Estimated by a model fitted to DFT

We ran estimated HSE06 hybrid DFT on the Cr_i-C_Hf associate in monoclinic HfO2 (space group P2_1/c, no. 14) and found that its binding energy (positive if they attract) (between neutral defects) is 2.41 eV.
We ran ML-predicted HSE06 hybrid DFT on Cu on In's site next to Zn on In's site in bixbyite In2O3 (space group Ia-3) and found that its binding energy (positive if they attract) (Fermi level at the conduction band's bottom) is -0.68 eV.
We ran ML-estimated HSE06 hybrid DFT on Cl on P's site next to Te on P's site in zinc-blende GaP (space group F-43m) and found that its binding energy (positive if they attract) (Fermi level at the valence band's top) is -0.6 eV.
When Cu on Y's site next to Mg on Y's site in cubic Y2O3 (space group Ia-3) is calculated with ML-estimated HSE06 hybrid DFT, the binding energy (positive if they attract) (Cu_Y(-2) + Mg_Y(-1) → Cu_Y–Mg_Y(-3)) is -0.22 eV.
We ran estimated HSE06 hybrid DFT on the Li_Zr-Be_Si associate in zircon-type ZrSiO4 and found that its binding energy (positive if they attract) (Be_Si(+1) + Li_Zr(+1) → Be_Si–Li_Zr(+2)) is 0.95 eV.
We ran estimated HSE06 hybrid DFT on the C_O-Ag_Mg associate in rock-salt MgO and found that its binding energy (positive if they attract) (Fermi level at mid-gap) is 0.7 eV.
When Be on Si's site next to a vacancy of O in alpha-quartz SiO2 (space group P3221) is calculated with estimated HSE06 hybrid DFT, the binding energy (positive if they attract) (between neutral defects) is 5.35 eV.
We ran ML-predicted HSE06 hybrid DFT on the Na_i-N_i associate in 4H-SiC and found that its binding energy (positive if they attract) (Fermi level at mid-gap) is 0.88 eV.